Predictions of a model fitted to DFT for real and hypothetical materials (not calculations):

| Compound | Space group | Case | Theory | Remark | Result |
|---|---|---|---|---|---|
| Cd impurity in Au at T = 750 K | - | - | ML-DFT (r2SCAN) | - | Gibbs energy of GB segregation -0.23 eV |
| melt-quenched amorphous gallium-germanium-selenium (23 at.% Ga, 6 at.% Ge and 71 at.% Se) | - | - | ML-r2SCAN+rVV10 | a learned potential made the glass | gravimetric density 4.48 g/cc |
| amorphous Si66C30N4 at 2.439 g/cm³ | - | - | ML-DFT (r2SCAN) | a learned potential made the glass | static dielectric constant 15.8 |
| RbBaUO4 (rubidium barium uranium oxide) | I4mm | - | ML-hybrid DFT (HSE06) | - | predicted band-gap energy 3.71 eV |
| KB4CN3 | Pmm2 | at 300 K | ML-DFT (r2SCAN) | - | isotopically pure lattice thermal conductivity 42 W m⁻¹ K⁻¹ |
| Cd2SeTe (001) covered by PtSn | - | - | ML-r2SCAN with HSE06 band edges | this method failed a lab check | Ec − EF at the interface 0.08 eV |
| Cd3ZnSe4 | P-43m | Se on Cd's site, in the growth that favours it most | ML-r2SCAN+rVV10 with HSE06 band edges | further charges may be stable | E_form (EF at midgap) 1.51 eV |
| In0.875Al0.125As0.8125P0.1875/In0.0625Al0.9375As on In0.3625Ga0.6375As(110) | - | - | ML-HSE06 + spin-orbit coupling | this method failed a lab check | barrier height for holes going from In0.875Al0.125As0.8125P0.1875 to In0.0625Al0.9375As 0.47 eV |
| V3Al2O | P4132 | - | ML-DFT (r2SCAN) | - | formation enthalpy -0.95 eV per atom |
| FeBO3 (10-11) [R-3c] on top of Li3Sb (110) [Fm-3m] | - | - | ML-r2SCAN+rVV10 with HSE06 band edges | - | barrier height for holes going from FeBO3 to Li3Sb -3.20 eV |
| intermetallic Zr3TiCo8Pt6 | R3m | - | ML-DFT (r2SCAN) | - | modulus of elasticity in shear 83 GPa |
| Nb | Im-3m | dilute Ta solute | ML-DFT (r2SCAN) | - | solution energy relative to the elemental solute -0.01 eV |
| melt-quenched amorphous Hf33.8Y3.9B1.6O30.3N30.3 | - | - | ML-r2SCAN+rVV10 | a learned potential made the glass | gravimetric density 9.38 g/cc |
| Ca6SiO8 | Fm-3m | at 300 K | ML-DFT (r2SCAN) | - | isotopically pure lattice thermal conductivity 8.0 W m⁻¹ K⁻¹ |
| Ba2CuRuO6 | I4/mmm | - | ML-DFT (r2SCAN) | - | predicted band-gap energy 0.00 eV |
| FeRhSb6 (iron rhodium antimonide) | C2/m | (023) facet | ML-DFT (r2SCAN) | - | vacuum work function 4.63 eV |